Q: What does ML-r²SCAN give for a neutral Sb-site vacancy in hexagonal Zr<sub>6</sub>FeSb<sub>2</sub> [P-62m, hexagonal] (at the Sb-rich extreme)?
A: The formation energy is 4.48 eV.

Task: estimate the ML model of a dielectric-dependent hybrid + spin-orbit coupling result for an AgNb<sub>0.25</sub>Ta<sub>0.75</sub>O<sub>3</sub>/NaSbO<sub>3</sub> heterostructure, pseudomorphic on LaScO<sub>3</sub>(001) (remark: this method failed a lab check).
Answer: hole barrier from the first layer into the second 1.01 eV

Task: estimate the ML-r²SCAN+rVV10 result for a neutral S-site vacancy in orthorhombic KNd<sub>2</sub>CuS<sub>4</sub> [Cmcm, orthorhombic] (at the S-rich extreme).
Answer: formation energy 4.08 eV

Task: estimate the ML-r²SCAN result for YLiSe2 [I41/a].
Answer: mean electron effective mass 0.59 m_e

Task: estimate the ML-r²SCAN result for a tetragonal CaLu<sub>3</sub>NiIn<sub>3</sub>Ga<sub>4</sub>(001) slab [P4mm, tetragonal].
Answer: surface energy 0.67 J/m2

Q: What does ML-r²SCAN with HSE06's shift give for amorphous Ge<sub>0.86</sub>Si<sub>0.09</sub>K<sub>0.05</sub>O<sub>1.93</sub> (remark: a learned potential made the glass; this method failed a lab check)?
A: The predicted Tauc gap is 4.82 eV.

Q: What does ML-r²SCAN give for monoclinic VZn<sub>5</sub>SiPt [C2/m, monoclinic]?
A: The predicted band gap is 0.00 eV.

Q: What does ML-r²SCAN+rVV10 give for Sr6Ga12As15P [F-43m]?
A: The mean linear thermal expansion at 300 K is 10.1 ppm/K.

Task: estimate the ML-HSE06 + spin-orbit coupling result for a Mg<sub>0.5</sub>Cd<sub>0.5</sub>Se/Cd<sub>0.625</sub>Hg<sub>0.375</sub>S heterostructure, pseudomorphic on AlAs<sub>0.25</sub>Sb<sub>0.75</sub>(001) (remark: this method failed a lab check).
Answer: electron barrier from the first layer into the second -0.92 eV

Q: What does ML-r²SCAN with HSE06's shift give for amorphous B–Se (10 at.% B and 90 at.% Se) (remark: a learned potential made the glass; this method failed a lab check)?
A: The predicted Tauc gap is 1.53 eV.

Q: What does ML-r²SCAN give for cubic Pd<sub>3</sub>As [Fm-3m, cubic]?
A: The mean linear thermal expansion at 300 K is 17.1 ppm/K.

Task: estimate the ML-r²SCAN with HSE06 band edges result for InAlAs<sub>2</sub>(110) contacted by TaAl<sub>3</sub> (remark: this method failed a lab check).
Answer: electron barrier 0.38 eV

Q: What does ML-r²SCAN+rVV10 give for FeSc2ReSe6 [P4/mmm]?
A: The formation energy is -0.96 eV/atom.

Q: What does ML-r²SCAN+rVV10 give for Rb3Li2ReCl9 [P-3m1]?
A: The hole mass is 3.3 m_e.

Q: What does ML-r²SCAN give for Ni3Ti on amorphous SiO2 (remark: a learned potential made the glass; this method failed a lab check)?
A: The effective work function is 4.19 eV.

Q: What does ML-r²SCAN give for rhombohedral ScNi<sub>3</sub>Si<sub>7</sub> [R-3c, rhombohedral]?
A: The shear modulus is 88 GPa.

Task: estimate the ML-r²SCAN result for the crystalline Au<sub>3</sub>Mo/amorphous HfSiO<sub>4</sub> interface (remark: a learned potential made the glass).
Answer: unrelaxed work of separation 0.71 J/m²

Q: What does ML-r²SCAN give for a neutral Sn vacancy in La3CuSnS7 [P63] (Sn-rich)?
A: The formation energy is 3.80 eV.

Q: What does ML-r²SCAN+U give for SnB3O6 [P21/c]?
A: The predicted band gap is 3.55 eV.

Task: estimate the ML-r²SCAN with HSE06's shift result for amorphous La88Ba6Ta6 oxide (remark: a learned potential made the glass; this method failed a lab check).
Answer: predicted Tauc gap 4.85 eV

Q: What does ML-r²SCAN give for orthorhombic Tl<sub>2</sub>LiGaAs<sub>2</sub> [Cmce, orthorhombic] (evaluated at temperature T = 300 K)?
A: The isotopically pure lattice thermal conductivity is 0.76 W/(m K).

Q: What does ML-r²SCAN give for a neutral Ca vacancy in CaSr3Ti4O12 [P4/mmm] (Ca-rich)?
A: The formation energy is 9.14 eV.

Q: What does ML-GW (G₀W₀@r²SCAN) give for monoclinic SrZr(PO<sub>4</sub>)<sub>2</sub> [C2/c, monoclinic]?
A: The predicted band gap is 7.55 eV.

Task: estimate the ML-r²SCAN result for Al/Sb site exchange in hexagonal Sb<sub>3</sub>Al [P6<sub>3</sub>/mmc, hexagonal] (charge: 0).
Answer: energy to exchange two nearby atoms 1.05 eV